Estimated by a model fitted to DFT

1. tetragonal SrTiO3, Li at a site normally held by Sr as a nearest neighbour of N at a site normally held by O: surrogate HSE06 neutral-state association energy 1.47 eV
2. monoclinic Ga2O3, interstitial N next to interstitial Na: ML-estimated HSE06 (remark: shallow levels aren't counted) transition level below conduction band (+1/0) 1.96 eV
3. wurtzite GaN, complex of a Sc_Ga substitution and an iron interstitial: surrogate HSE06 (remark: shallow levels aren't counted) +3/+2 level relative to the VBM 0.15 eV
4. HfZrO4 (Pc), Li-on-Zr substitution directly beside Be at a site normally held by Hf, an ordered alloy: ML-HSE06 binding energy evaluated at the conduction band's bottom -0.56 eV
5. ZnSe, interstitial Ni atoms in the +2 charge state, zinc-blende: estimated HSE06 rate-limiting migration barrier 0.58 eV
6. 4H-SiC, Ca_Si-V_Si pair carrying total charge +2: ML-estimated r2SCAN migration barrier 4.79 eV
7. zinc-blende SiGe, N_i-O_i pair, an ordered alloy: estimated HSE06 (remark: shallow levels aren't counted) thermodynamic +1/0 level above the valence band 0.48 eV
8. rutile TiO2 (P42/mnm), nearest-neighbour configuration of substitutional Mg on the Ti site and a single Zn atom replacing Ti: ML-HSE06 (remark: shallow levels aren't counted) -2/-4 ionization level above the VBM 0.85 eV
9. silicon, Na atom at an interstitial site beside Co on the Si site: ML-HSE06 binding energy with the Fermi level at the conduction band's bottom 0.76 eV
10. cubic BN, nearest-neighbour configuration of Sc at a site normally held by B and the La_B substitutional defect: surrogate HSE06 binding energy (attraction positive) for La_B(0) + Sc_B(0) → La_B–Sc_B(0) 0.21 eV
11. 3C-GaP, interstitial C atom and the Ga monovacancy side by side: ML-estimated HSE06 binding energy, neutral complex from neutral partners 3.38 eV
12. 2H-MoS2 (P63/mmc), In-on-Mo substitution adjacent to O on the S sublattice: ML-estimated HSE06 binding energy (positive if they attract) (between neutral defects) 0.36 eV
13. wurtzite AlN, one C atom in an interstitial position and Be on the Al sublattice on neighbouring sites: estimated HSE06 (remark: shallow levels aren't counted) thermodynamic charge transition level (0/-1) from the valence band 3.24 eV
14. hexagonal La2O3 (P-3m1), Mg_La-Sr_La pair: estimated HSE06 energy gain upon Mg_La(+1) + Sr_La(-1) → Mg_La–Sr_La(0) 0.59 eV
15. rhombohedral LaAlO3, complex of a hafnium atom occupying an aluminum site and tantalum replacing a lanthanum atom: ML-HSE06 binding energy (positive if they attract) (Hf_Al(+1) + Ta_La(-2) → Hf_Al–Ta_La(-1)) 0.76 eV
16. crystalline InGaZnO4, with Ga and Zn ordered in rows, O on Ga's site next to Ti on Ga's site: ML-estimated HSE06 (remark: shallow levels aren't counted) +2/+1 level, VBM-referenced 1.75 eV
17. diamond (C), B substituting for C next to an extra, interstitial H atom: ML-predicted HSE06 (remark: shallow levels aren't counted) 0/-1 thermodynamic level (from VBM) 3.82 eV
18. zircon-type ZrSiO4, interstitial Cl as a nearest neighbour of one La atom in place of a host Zr atom: ML-estimated HSE06 binding energy of the 0 complex 0.79 eV
19. bixbyite Y2O3, substitutional As on the Y sublattice next to Si on the Y site: estimated HSE06 neutral binding energy 1.64 eV
20. B4 ZnO, C on O's site next to interstitial Cl: ML-predicted HSE06 energy gain upon C_O(0) + Cl_i(+1) → C_O–Cl_i(+1) 0.95 eV
21. BeO (P63mc), interstitial Ta diffusion, wurtzite, charge +1: ML-estimated r2SCAN migration barrier 1.56 eV
22. zinc-blende GaAs, interstitial Sn, q = +1: ML-HSE06 energy barrier for diffusion (excluding formation) 1.15 eV
23. HfO2 (Pca21), nearest-neighbor pair of tin on the hafnium site and nitrogen at an oxygen site: ML-HSE06 fixed-charge binding energy for N_O(+1) + Sn_Hf(0) → N_O–Sn_Hf(+1) 0.43 eV
24. In0.5Ga0.5As, with In and Ga in alternate (001) planes (the real alloy is mostly random), C on As's site next to Ca on In's site: surrogate HSE06 energy gain upon C_As(-1) + Ca_In(-1) → C_As–Ca_In(-2) -0.17 eV